Q: What does an ML model of a dielectric-dependent hybrid + SOC give for NaSbO3/KTaO3 on GdScO3(001) (remark: this method failed a lab check)?
A: The conduction-band edge of KTaO3 above that of NaSbO3 is 1.22 eV.

Q: What does ML-r2SCAN with HSE06 band edges give for a ZrGe contact on ZnO(000-1) (remark: this method failed a lab check)?
A: The electron injection barrier is 0.17 eV.